Provenance: each value below was estimated by a machine-learned model emulating the named method, and none was calculated or measured. Some random noise has been added.

For the incremental binding energy (separate cluster and interstitial minus the combined complex, all neutral) of a vacant site bordered by four C in substitutional positions in Si after capturing an extra vanadium atom between lattice sites, ML-predicted HSE06 yields 3.1 eV.
The ML-predicted HSE06 number for the binding energy (positive if they attract) (between neutral defects) of a complex of W at an interstitial site and a substitutional vanadium atom in elemental silicon (Si) is 1.9 eV.
The value we adopt for the ML-predicted HSE06 Eb for neutral defects (energy released on pairing) of Ag on Ge's site next to interstitial N in diamond-cubic Ge (Fd-3m) is 0.7 eV.
The ML-predicted HSE06 functional places the pair binding energy (positive means attraction) for neutral pair from neutral constituents for Ba on Si's site next to interstitial Ag in zinc-blende SiGe (F-43m, an ordered alloy) at 2.2 eV.
Method: ML-predicted HSE06; property: binding energy (positive if they attract) (between neutral defects); structure: the Na-Ni pair ($\mathrm{Na_{i}}$–$\mathrm{Ni_{i}}$) in zincblende SiGe (ordered alloy structure); value: 1.3 eV.
ML-predicted HSE06 | the Nb_i–Cr_Ge pair in Ge (germanium) | pair binding energy (neutral defects, positive if bound) | about 2.29 eV
Evaluating the incremental interstitial binding energy for an extra vanadium atom between lattice sites trapped by a monovacancy with four Sn substituted in its first shell in diamond cubic Si (Fd-3m) (remark: all defects neutral) with ML-predicted HSE06 gives 1.5 eV.
